Rough figures, taken from calculations and perturbed at random

Compound & Case & Method & Transition level above valence band (0/-1) [eV] \\
\hline
monoclinic ZrO$_2$ & defect pair of Zr-site Sc and Zr-site Nb & approximate HSE06 & 3.68 \\